Calculated results with some random noise added

approximate HSE06 predicts that Sc on the Ti site paired with Sc on the Ti site in tetragonal SrTiO3 (remark: sensitive to the host's soft mode; the perfect host can distort, which the reference lacks) has an E_bind for neutral defects (positive means attraction) of 0.78 eV. approximate HSE06 predicts that La on the Hf site paired with Al on the Hf site in monoclinic HfZrO4 in Pc (ordered arrangement of the alloy atoms) (remark: the host may rearrange around Al_Hf–La_Hf(0)) has an E_bind for neutral defects (positive means attraction) of 1.51 eV.